compound & functional & remark & formation energy E_f [eV/atom] \\
\hline
melt-quenched amorphous Ga50As25Te25 & ML-r2SCAN+rVV10 & a learned potential made the glass & -0.19 \\
melt-quenched amorphous Ta0.8La0.1Si0.1O1.539N0.541 & ML-r2SCAN+rVV10 & a learned potential made the glass & -2.63 \\
melt-quenched amorphous 53.1Y2O3-23.9La2O3-23HfO2 (mol%) & ML-r2SCAN+rVV10 & a learned potential made the glass & -3.77 \\
melt-quenched amorphous Al0.38Hf0.37Si0.25O1.503N0.205 & ML-r2SCAN+rVV10 & a learned potential made the glass & -3.07 \\
a-Fe66B19Ga15 & ML-r2SCAN & a learned potential made the glass & 0.01 \\
melt-quenched amorphous 24.4Ta2O5-47.3HfO2-14.5Y2O3-13.7Al2O3 (mol%) & ML-r2SCAN+rVV10 & a learned potential made the glass & -3.44 \\
melt-quenched amorphous S7Ge5Bi83Se5 & ML-r2SCAN+rVV10 & a learned potential made the glass & -0.01 \\
melt-quenched amorphous Sb19As13Te68 & ML-r2SCAN+rVV10 & a learned potential made the glass & 0.06 \\
melt-quenched amorphous Sb51Ge22Se20Te7 & ML-r2SCAN+rVV10 & a learned potential made the glass & 0.03 \\
a-Co71Ni18Hf11 & ML-r2SCAN & a learned potential made the glass & -0.01 \\
melt-quenched amorphous 52Al2O3-48Ta2O5 (mol%) & ML-r2SCAN+rVV10 & a learned potential made the glass & -3.10 \\
amorphous Si55Fe31B14 oxide & ML-r2SCAN+rVV10 & a learned potential made the glass & -2.70 \\
amorphous As62Hf24In14 oxide & ML-r2SCAN+rVV10 & a learned potential made the glass & -2.15 \\
melt-quenched amorphous Sb30As15Se52Te3 & ML-r2SCAN+rVV10 & a learned potential made the glass & -0.12 \\
melt-quenched amorphous Sb20As27Se53 & ML-r2SCAN+rVV10 & a learned potential made the glass & -0.08 \\
melt-quenched amorphous P11Ge63Se26 & ML-r2SCAN+rVV10 & a learned potential made the glass & 0.04 \\
melt-quenched amorphous Ti44B38P11Fe7 & ML-r2SCAN & a learned potential made the glass & -0.58 \\
Hf$_{39.3}$O$_{24.9}$N$_{35.8}$ glass & ML-r2SCAN+rVV10 & a learned potential made the glass & -2.51 \\
melt-quenched amorphous Ga22Sb78 & ML-r2SCAN+rVV10 & a learned potential made the glass & 0.05 \\
melt-quenched amorphous 78HfO2-9.9Nb2O5-12.1TiO2 (mol%) & ML-r2SCAN+rVV10 & a learned potential made the glass & -3.52 \\
amorphous In19Sb61Te15Bi5 & ML-r2SCAN+rVV10 & a learned potential made the glass & -0.01 \\
amorphous Hf67Nb22La11 oxide & ML-r2SCAN+rVV10 & a learned potential made the glass & -3.55 \\
melt-quenched amorphous Ge33Sb21Te46 & ML-r2SCAN+rVV10 & a learned potential made the glass & 0.08 \\
a-Fe71B16W13 & ML-r2SCAN & a learned potential made the glass & 0.14 \\
a-Cu49B31Pd13Zr7 & ML-r2SCAN & a learned potential made the glass & -0.03 \\
melt-quenched amorphous 56.9In2O3-27.6WO3-5.7Ga2O3-9.8SnO2 (mol%) & ML-r2SCAN+rVV10 & a learned potential made the glass & -1.90 \\
melt-quenched amorphous Ge38Sb11La51 & ML-r2SCAN+rVV10 & a learned potential made the glass & -0.77 \\
melt-quenched amorphous Ge33Sb16Si9Se42 & ML-r2SCAN+rVV10 & a learned potential made the glass & -0.11 \\
a-Ta54B30Co12Si4 & ML-r2SCAN & a learned potential made the glass & -0.25 \\
melt-quenched amorphous 38.9In2O3-41.7SiO2-19.4SnO2 (mol%) & ML-r2SCAN+rVV10 & a learned potential made the glass & -2.15 \\
amorphous Cu65Al27P8 & ML-r2SCAN & a learned potential made the glass & -0.13 \\
melt-quenched amorphous Si32Te53Se15 & ML-r2SCAN+rVV10 & a learned potential made the glass & -0.06 \\